{"formula": "SrAlPSb(510) slab", "sg": "No. 20", "xc": "ML-r2SCAN+rVV10", "surface energy [J/m2]": 0.66}
{"formula": "amorphous Ca75Ti17Mg4W4", "xc": "ML-DFT (r2SCAN)", "remark": "a learned potential made the glass", "density [g/cm³]": 2.10}
{"formula": "CdCN₂", "sg": "No. 166", "case": "Ag_Cd", "xc": "ML-hybrid DFT (HSE06)", "remark": "further charges may be stable", "transition level above valence band (0/-1) [eV]": 0.76}
{"formula": "Fe₂MgAl₃", "sg": "No. 69", "xc": "ML-DFT (r2SCAN)", "shear modulus [GPa]": 60}
{"formula": "LiCoO₂(0001)/Rb₂S(110) interface", "xc": "ML-r2SCAN+rVV10 with HSE06 band edges", "valence offset (film less substrate) [eV]": -0.86}
{"formula": "amorphous Si₀.₆₅Mg₀.₃₅O₁.₃₃N₀.₂₂", "xc": "ML-DFT (r2SCAN)", "remark": "a learned potential made the glass", "formation energy [eV/atom]": -2.62}
{"formula": "RbAcSnS₄", "sg": "No. 11", "xc": "ML-r2SCAN+rVV10", "estimated band gap [eV]": 2.61}
{"formula": "amorphous Si49Y44La7 oxide", "xc": "ML-DFT (r2SCAN)", "remark": "a learned potential made the glass", "formation energy [eV/atom]": -3.39}